At the ML-r2SCAN meta-GGA level, ordered SrMg₀.₂₅Zn₀.₇₅ in Pmmm shows a negative of the ratio of the real to the imaginary part of the permittivity at 633 nm of 0.49.

According to ML-r2SCAN meta-GGA, Ti₂Pt₉Ni in P4/mmm has an imaginary part of the interband dielectric function at 1 eV of 46.7.

At the ML-r2SCAN meta-GGA level, Sr₃H₂₈C₁₂N₁₀ in R-3c shows a Young's modulus (Y) of 19.8 GPa.

According to ML-r2SCAN meta-GGA, LiSc(GeO₃)₂ in C2/c has a hole polaron coupling constant (Froehlich alpha) of 5.1.

According to ML-r2SCAN meta-GGA, Y₂Pd₃CuGa₄ in P-4m2 has a DOS at EF with SOC of 0.553 per eV per atom.

At the ML-r2SCAN+U level, Ba2La4CuPtO10 in Cmmm shows an estimated smallest direct gap of 2.12 eV.

At the ML-r2SCAN+U+rVV10 level, KTlCoBr₄ in I-4 shows a CB1–CB2 separation within the CBM spin channel of 0.03 eV.

At the ML-r2SCAN+U level, Zr8FeBr16Cl6 in P21/c shows an electron effective mass along [001] of 8.2 m0.